Surrogate-model predictions

formula & functional & remark & work of separation W$_{sep}$ [J m⁻²] \\
\hline
PdF$_4$(100)/AgCoO$_2$(0001) stack & ML-predicted r2SCAN+rVV10 & - & 2.64 \\
ZrAl$_3$(001)/CoGa$_3$(100) stack & ML-predicted r2SCAN+rVV10 & - & 2.78 \\
NbPd$_3$(001)/Pd$_3$Te$_2$(021) stack & ML-predicted r2SCAN+rVV10 & - & 3.53 \\
F-43m TaRuSb(110) on Fmmm Rb2P3(111) & ML-predicted r2SCAN+rVV10 & - & 1.63 \\
Pd(110)/Xe(110) stack & ML-predicted r2SCAN+rVV10 & this method failed a lab check: work of separation & 0.29 \\
Cu(110)/cubic CdSe(110) stack & ML-predicted r2SCAN+rVV10 & this method failed a lab check: work of separation & 1.5 \\
P63/mmc Hf3Al3C5(0001) on P6/mmm LaGa2(0001) & ML-predicted r2SCAN+rVV10 & - & 2.62 \\
Pd$_7$Se$_4$(110)/ZnGeP$_2$(101) stack & ML-predicted r2SCAN+rVV10 & this method failed a lab check: work of separation & 1.77 \\
Pd(110)/B$_6$As(10$\bar{1}$1) stack & ML-predicted r2SCAN+rVV10 & this method failed a lab check: work of separation & 3.65 \\
HfB$_{12}$(110)/InGaAs$_2$(100) [zincblende (110)] stack & ML-predicted r2SCAN+rVV10 & this method failed a lab check: work of separation & 2.11 \\
Nb(110) on ThO2(110) (fluorite structure) & ML-predicted r2SCAN+rVV10 & this method failed a lab check: a work of adhesion's change between two substrates & 1.39 \\
PrB$_6$(111)/BaNb$_4$O$_6$(001) stack & ML-predicted r2SCAN+rVV10 & - & 1.15 \\